ML estimates for possibly hypothetical materials.

1. Rb₃AsS₃ (space group C2/c), (1 1 0) surface: ML-r²SCAN+rVV10 ionisation energy 4.0 eV
2. a-Si₀.₅₈B₀.₂₂Al₀.₂O₁.₅₁N₀.₁₉: ML-r²SCAN+rVV10 (remark: a learned potential made the glass) mass density 2.3 g cm⁻³
3. In₄BiAs₃W₄O₁₂ (space group P4̄2m): ML-r2SCAN B_0 91 GPa
4. a-Te₅₄Ge₃₂Se₁₄: ML-r²SCAN with HSE06's shift (remark: a learned potential made the glass; this method failed a lab check) estimated Tauc gap energy E_T 0.6 eV
5. Ru₂TaMg (space group P4/mmm): ML-r2SCAN plasma frequency ω_p 5.1 eV
6. Ru₂ThSi₂ (space group Fddd): ML-r2SCAN G 56 GPa
7. CrCsH₃ (space group P6₃/mmc): ML-r2SCAN G 14 GPa
8. Ir₃Rh₅ (space group P6₃/mcm), (101̄1) surface: ML-r2SCAN E_surf 2.7 J/m²
9. BaZnIn2Sn (space group I4mm): ML-r2SCAN estimated band gap E_g 0.0 eV
10. amorphous As86Al14 oxide: ML-r2SCAN (remark: a learned potential made the glass) estimated electronic gap counting tail states 3.3 eV
11. Sn(100) bonded to wurtzite-structured ZnO(101̄0): ML-r²SCAN+rVV10 with HSE06 band edges electron injection barrier -0.2 eV
12. a-Ga₈₆H₁₄ (ρ = 2.413 g/cm³): ML-r²SCAN+rVV10 (remark: a learned potential made the glass) Young modulus 92 GPa
13. Au₅Na₃S₄ (space group R3̄m), for T = 300 K: ML-r²SCAN+rVV10 lattice contribution to thermal conductivity in the isotopically pure limit 0.8 W/(m·K)
14. ordered Zn₀.₅Cd₀.₂₅Mg₀.₂₅Te (space group I4̄2m), point defect La_Mg: ML-r²SCAN+rVV10 with HSE06 band edges (remark: further charges may be stable) ε(0/−) − E_v 2.2 eV
15. Nd₄Si₃O₁₂ (space group I4̄3d), point defect Va_Nd⁰, neodymium chemical potential at its upper limit: ML-r2SCAN formation enthalpy 14.6 eV
16. FrRb2Gd2YTe6 (space group P-62m), (11-21) surface: ML-r2SCAN ionisation energy 4.4 eV
17. Pt₂BaS₃ (space group P4₁2₁2), point defect La_Ba: ML-r²SCAN with HSE06 band edges (remark: further charges may be stable) ε(+/0) − E_v 2.0 eV
18. BaGeP₂O₈ (space group C2/m), point defect Fe_O: ML-HSE06 (remark: further charges may be stable) ε(0/−) − E_v 4.6 eV
19. Nb(110) bonded to V-terminated A15-structured V₃Si(111): ML-r²SCAN+rVV10 (remark: this method failed a lab check) reversible work per unit area to separate the interface into two free surfaces 4.3 J/m²
20. Nb₃Ru₇O₂₀ (space group P2₁/m), (1 0 2̄) surface: ML-r2SCAN H adsorption energy (r2SCAN) -1.0 eV
21. ZnSr (space group R3̄m), (101̄4) surface: ML-r2SCAN WF 2.7 eV
22. HgMg₂Te₃ (space group Fdd2): ML-r2SCAN electron effective mass 0.16 m_0
23. SrLaCuGaO5 (space group Cc): ML-r2SCAN G 56 GPa
24. Cd₀.₁₂₅Mg₀.₈₇₅S/Al₀.₄₃₇₅Ga₀.₅₆₂₅As interface on a (001) GaAs substrate: ML-HSE06 + SOC (remark: this method failed a lab check) E_v(Cd₀.₁₂₅Mg₀.₈₇₅S) - E_v(Al₀.₄₃₇₅Ga₀.₅₆₂₅As) -2.2 eV